Machine-learning estimates, not calculations

1. HfO2 [Pca21], C on O's site next to interstitial Cr: surrogate HSE06 (remark: shallow levels aren't counted) transition level (8+/6+) above Ev 1.88 eV
2. alpha-GaN, Cu–Sc complex (Cu_i–Sc_Ga): surrogate HSE06 binding energy for (Sc_Ga–Cu_i)^• formed from Sc_Ga^× + Cu_i^• (isolated defects minus complex) 0.32 eV
3. alpha-Al2O3 [R-3c], Cu on Al's site next to interstitial Fe: ML-HSE06 binding energy for (Cu_Al–Fe_i)^× formed from Cu_Al′ + Fe_i^• (isolated defects minus complex) 2.04 eV
4. diamond cubic Si [Fd-3m, No. 227], complex of the vanadium interstitial and substitutional Ag: ML-HSE06 binding energy for neutral defects (isolated defects minus complex) 2.04 eV
5. 4H-SiC, Bi–B complex (Bi_C–B_C): ML-predicted HSE06 (remark: shallow levels aren't counted) double donor level (2+/+) above Ev 0.35 eV